Estimated by a model fitted to DFT

SnO$_2$(110) deposited on KH(110)
functional: surrogate r²SCAN+rVV10
ideal work of separation: 1.5 J m⁻²

Bi(0001) on TiO$_2$(001) (anatase structure)
functional: surrogate r²SCAN+rVV10
remark: this method failed a lab check: a work of adhesion's change between two substrates
ideal work of separation: 0.3 J m⁻²

Im-3m Fe(110) on I-42d ZnSnP2(110)
functional: surrogate r²SCAN+rVV10
remark: this method failed a lab check: work of separation
ideal work of separation: 2.8 J m⁻²

ZrGe(001) deposited on Cr$_2$AlC(0001)
functional: surrogate r²SCAN+rVV10
ideal work of separation: 3.7 J m⁻²

Au(111) on In$_2$O$_3$(0001) (corundum structure)
functional: surrogate r²SCAN+rVV10
remark: this method failed a lab check: a work of adhesion's change between two substrates
ideal work of separation: 1.2 J m⁻²

Os(10$\bar{1}$1) deposited on TiGe$_2$(001)
functional: surrogate r²SCAN+rVV10
ideal work of separation: 5.2 J m⁻²

Zr$_2$InN(0001) deposited on Ti$_5$Si$_3$(10$\bar{1}$0)
functional: surrogate r²SCAN+rVV10
ideal work of separation: 4 J m⁻²

α-W(111) deposited on NaI(100)
functional: surrogate r²SCAN+rVV10
remark: this method failed a lab check: work of separation
ideal work of separation: 0.6 J m⁻²

ScSe(100) deposited on TiSi(110)
functional: surrogate r²SCAN+rVV10
ideal work of separation: 1.4 J m⁻²

CuAl$_2$(110) deposited on Pt$_3$Si(11$\bar{1}$)
functional: surrogate r²SCAN+rVV10
ideal work of separation: 3.8 J m⁻²

Fd-3m HfMo2(111) on F-43m CdTe(111)B
functional: surrogate r²SCAN+rVV10
remark: this method failed a lab check: work of separation
ideal work of separation: 2.6 J m⁻²

fcc Co(111) deposited on WC(10$\bar{1}$1)
functional: surrogate r²SCAN+rVV10
ideal work of separation: 4.6 J m⁻²

Fm-3m Co2MnSn(100) on Fdd2 Sr3As4(110)
functional: surrogate r²SCAN+rVV10
remark: this method failed a lab check: work of separation
ideal work of separation: 2.4 J m⁻²

P-3m1 Ta2C(0001) on P4/nmm CaHCl(001)
functional: surrogate r²SCAN+rVV10
remark: this method failed a lab check: work of separation
ideal work of separation: 0.4 J m⁻²

V$_3$Sn(110) deposited on Ag(111)
functional: surrogate r²SCAN+rVV10
ideal work of separation: 2.8 J m⁻²

Ru(0001) on YB$_6$(111) (calcium hexaboride structure)
functional: surrogate r²SCAN+rVV10
remark: this method has passed no lab check, and failed one on pairs that react
ideal work of separation: 3.5 J m⁻²